Surrogate-model predictions

Calculations on α-MoB(001) on a tetragonal MgF₂(110) substrate with ML-r²SCAN+rVV10 (remark: this method failed a lab check: work of separation) yield a work of separation W_sep of 0.8 J m-2.
With ML-r²SCAN+rVV10, we obtain for cubic BaNbO₃(100) on a MAX-phase Ti₂GaN(0001) substrate a work of separation W_sep of 2.84 J m-2.
With ML-r²SCAN+rVV10, we obtain for fcc Ac(100) on a cubic Co₂MnSi(111) substrate a work of separation W_sep of 3.18 J m-2.
Calculations on P63/mcm Hf5Si3(10-10) on I-42d CuGaS2(110) with ML-r²SCAN+rVV10 (remark: this method failed a lab check: work of separation) yield a work of separation W_sep of 2.79 J m-2.
Calculations on TiSi₂(001) [Fddd] on a fcc Au(110) substrate with ML-r²SCAN+rVV10 yield a work of separation W_sep of 2.74 J m-2.
Calculations on hexagonal BaAgSb(0001) on an orthorhombic PbO(100) substrate with ML-r²SCAN+rVV10 yield a work of separation W_sep of 0.36 J m-2.
With ML-r²SCAN+rVV10, we obtain for cubic LaSb(100) on a cubic GaN(110) substrate (remark: this method failed a lab check: work of separation) a work of separation W_sep of 1.81 J m-2.
With ML-r²SCAN+rVV10, we obtain for I4/mcm Fe2B(001) on Ibam Ba2ZnSb2(010) (remark: this method failed a lab check: work of separation) a work of separation W_sep of 1.45 J m-2.
With ML-r²SCAN+rVV10, we obtain for monoclinic Ta₆S(100) on a monoclinic TaON(100) substrate (remark: this method failed a lab check: work of separation) a work of separation W_sep of 2.32 J m-2.
With ML-r²SCAN+rVV10, we obtain for Ir(001) on RuO2(100) (rutile structure) (remark: this method has passed no lab check, and failed one on pairs that react) a work of separation W_sep of 2.89 J m-2.
With ML-r²SCAN+rVV10, we obtain for cubic Ta₃Al₂C(100) on a trigonal CdAs₂O₆(101̄2) substrate (remark: this method failed a lab check: work of separation) a work of separation W_sep of 2.96 J m-2.
With ML-r²SCAN+rVV10, we obtain for P63/mmc Hf(10-10) on I4/mmm La2O2Te(102) (remark: this method failed a lab check: work of separation) a work of separation W_sep of 1.38 J m-2.
With ML-r²SCAN+rVV10, we obtain for NaCl-type ThGe(100) on a bcc V(111) substrate a work of separation W_sep of 2.86 J m-2.
Calculations on Pm-3m VRh3(100) on Pnma YScO3(001) with ML-r²SCAN+rVV10 (remark: this method failed a lab check: work of separation) yield a work of separation W_sep of 2.4 J m-2.
Calculations on tetragonal TiGa₃(001) on a cubic TbNiSb(110) substrate with ML-r²SCAN+rVV10 (remark: this method failed a lab check: work of separation) yield a work of separation W_sep of 2.28 J m-2.
Calculations on hexagonal YB₂(112̄0) on a hexagonal Zr₅Si₃(101̄0) substrate with ML-r²SCAN+rVV10 yield a work of separation W_sep of 3.21 J m-2.
With ML-r²SCAN+rVV10, we obtain for P4mm BaTiO3(100) on P-3m1 Nd2O2Se(01-11) a work of separation W_sep of 1.55 J m-2.
Calculations on cubic CoSi₂(111) on a MoSi2-type TaNi₂(110) substrate with ML-r²SCAN+rVV10 yield a work of separation W_sep of 4.21 J m-2.
Calculations on rhombohedral Bi(011̄2) on a trigonal Pr₂O₂S(0001) substrate with ML-r²SCAN+rVV10 (remark: this method failed a lab check: work of separation) yield a work of separation W_sep of 0.47 J m-2.
Calculations on monoclinic Co₂Al₉(001) on a CsCl-type TmTl(110) substrate with ML-r²SCAN+rVV10 yield a work of separation W_sep of 2.25 J m-2.
With ML-r²SCAN+rVV10, we obtain for fcc Rh(111) on a trigonal Zr₅Te₆(101̄1) substrate a work of separation W_sep of 2.06 J m-2.
Calculations on cubic ScAl₃(111) on a hexagonal Na₃As(101̄0) substrate with ML-r²SCAN+rVV10 (remark: this method failed a lab check: work of separation) yield a work of separation W_sep of 0.71 J m-2.
Calculations on rock-salt HgPo(110) on a cubic TaN(100) substrate with ML-r²SCAN+rVV10 yield a work of separation W_sep of 1.59 J m-2.
Calculations on hexagonal MoC(101̄0) on an anti-Ruddlesden-Popper Ca₄P₂O(110) substrate with ML-r²SCAN+rVV10 (remark: this method failed a lab check: work of separation) yield a work of separation W_sep of 1.14 J m-2.
With ML-r²SCAN+rVV10, we obtain for tetragonal TiAl(001) on a mullite-type Bi₂Al₄O₉(100) substrate (remark: this method failed a lab check: work of separation) a work of separation W_sep of 3.41 J m-2.
With ML-r²SCAN+rVV10, we obtain for Fm-3m TbN(100) on R-3m NaErS2(10-14) a work of separation W_sep of 1.03 J m-2.
With ML-r²SCAN+rVV10, we obtain for tetragonal CoPt(001) on a rhombohedral RbErO₂(0001) substrate (remark: this method failed a lab check: work of separation) a work of separation W_sep of 0.52 J m-2.
Calculations on Ia-3 La2O3(110) on Fddd RuAl2(111) with ML-r²SCAN+rVV10 yield a work of separation W_sep of 1.77 J m-2.
Calculations on Pm-3n W(100) on Cmc21 Si2N2O(110) with ML-r²SCAN+rVV10 (remark: this method failed a lab check: work of separation) yield a work of separation W_sep of 3.2 J m-2.
Calculations on Fm-3m YH2(110) on I41/amd HfSiO4(101) with ML-r²SCAN+rVV10 (remark: this method failed a lab check: work of separation) yield a work of separation W_sep of 2.14 J m-2.
Calculations on tetragonal Nb₃B₂(110) on a fluorite-type NiSi₂(111) substrate with ML-r²SCAN+rVV10 yield a work of separation W_sep of 3.69 J m-2.
With ML-r²SCAN+rVV10, we obtain for Pm-3m ScAl3(110) on Cmc21 Ge2ON2(100) (remark: this method failed a lab check: work of separation) a work of separation W_sep of 3.26 J m-2.